Predictions of a model fitted to DFT:

ML-DFT (r2SCAN) run on intermetallic Ca₃Sn (space group P6₃/mmc, No. 194) finished: mean linear thermal expansion at 300 K = 18.1 ppm/K
ML-DFT (r2SCAN) run on niobium vanadium oxide (Nb₇VO₂₀) (space group Immm, No. 71) finished: predicted band gap = 1.78 eV
ML-DFT (r2SCAN) run on La4Ni3B6 (space group C2/m) finished: shear modulus = 40.3 GPa
an ML model of a dielectric-dependent hybrid+SOC run on KTa₀.₇₅Nb₀.₂₅O₃/NaSbO₃ interface on a (001) KTaO₃ substrate (remark: this method failed a lab check) finished: electron barrier from the first layer into the second = -1.12 eV